ML-estimated highest phonon frequency [Co0.9Fe2.1O4] = 670 cm⁻¹
ML-estimated highest phonon frequency [Y0.96Tm0.04H1.92] = 1200 cm⁻¹